Within ML-r²SCAN, Ba7Ge6 in Pnma is found to have a density of 5.13 g/cm³.

Within ML-r2SCAN+U+rVV10, Ru2BBr8 in P2/c is found to have a density of 4.71 g/cm³.

Ga6Pt4Ag in P-6m2 was studied in ML-r²SCAN, where its density equals 12.0 g/cm³.

Within ML-r2SCAN+rVV10, C10H10N6O in C2/c is found to have a density of 1.51 g/cm³.

Mo14W in I4/m was studied in ML-r²SCAN, where its density equals 10.8 g/cm³.

Ba18Si8Pd7Pt in Immm was studied in ML-r2SCAN+rVV10, where its density equals 5.61 g/cm³.

Within ML-r²SCAN, GaHf3Se3 in P21/m is found to have a density of 9.2 g/cm³.

Zr10GaBiO24 in Cmm2 was studied in ML-r²SCAN, where its density equals 6.19 g/cm³.

Within ML-GGA-PBEsol, LuNbO4 (lutetium niobate) in Pnna is found to have a density of 7.54 g/cm³.

Within ML-r²SCAN, Ca2In2Si3PPt2 in P-4m2 is found to have a density of 6.68 g/cm³.

Within ML-r²SCAN, La15PdZn15 in Pmm2 is found to have a density of 6.68 g/cm³.

Y2TmGeS6 in P2/c was studied in ML-r2SCAN+rVV10, where its density equals 4.63 g/cm³.

MoPbSeO6 in C2 was studied in ML-r²SCAN, where its density equals 6.04 g/cm³.

TiCa4SiGe2O12 in P2 was studied in ML-HSEsol, where its density equals 4.27 g/cm³.

Within ML-r²SCAN, WV2HfSrO11 in Cc is found to have a density of 4.92 g/cm³.

Y2V2S7 in Fd-3m was studied in ML-r2SCAN+U+rVV10, where its density equals 3.78 g/cm³.